Machine-learning estimates, not calculations

The Be(i)–O(i) center in monoclinic HfO2 was studied in ML-HSE06 hybrid DFT (remark: shallow levels aren't counted), where its (2-/0) charge transition level above the VBM equals 4.96 eV.